Properties predicted by machine learning for known or invented materials (not calculations):

Task: estimate the ML-DFT (r2SCAN) result for monoclinic LiScSi2O7 in P2_1.
Answer: total infrared intensity 8674 km/mol

Q: What does ML-DFT (r2SCAN) give for tetragonal Al4C2OS in I-4?
A: The total infrared intensity is 7891 km/mol.

Q: What does ML-DFT (r2SCAN) give for Ca2Pd3O8 in R-3m?
A: The total infrared intensity is 8288 km/mol.

Task: estimate the ML-r²SCAN+rVV10 and r²SCAN result for portlandite slaked lime.
Answer: total infrared intensity 1768 km/mol

Task: estimate the ML-r²SCAN and HSE06 result for monoclinic Ag2N2O7 in C2/c.
Answer: total infrared intensity 8884 km/mol

Q: What does ML-r²SCAN and HSE06 give for monoclinic Zn2TaO3(SbO4) in Cm?
A: The total infrared intensity is 10461 km/mol.

Task: estimate the ML-r²SCAN+rVV10 and r²SCAN result for BaLaAgTeS2 in P1.
Answer: total infrared intensity 2012 km/mol

Task: estimate the ML-DFT (r2SCAN) result for orthorhombic CsLiHgS2 in Cmme.
Answer: total infrared intensity 1154 km/mol

Task: estimate the ML-DFT (r2SCAN) result for orthorhombic Mg(GaF4)2 in Fddd.
Answer: total infrared intensity 2880 km/mol

Task: estimate the ML-DFT (r2SCAN) result for Cu2CdSiS4 in Pc.
Answer: total infrared intensity 2105 km/mol

Task: estimate the ML-DFT (r2SCAN) result for Ag3GaB2Se6 in C2.
Answer: total infrared intensity 2958 km/mol

Task: estimate the ML-DFT (r2SCAN) result for orthorhombic lithium disilicate in Pbcm.
Answer: total infrared intensity 6006 km/mol